Machine-learning estimates, not calculations

Q: What does ML-predicted r²SCAN+rVV10 give for Pnma SrNbO3(100) on Fd-3m Si(100) (remark: this method failed a lab check: work of separation)?
A: The ideal work of separation is 2.6 J m⁻².

Task: estimate the ML-predicted r²SCAN+rVV10 result for TiC(001) covered by Be(0001) (remark: this method has passed no lab check, and failed one on pairs that react).
Answer: ideal work of separation 2.52 J m⁻²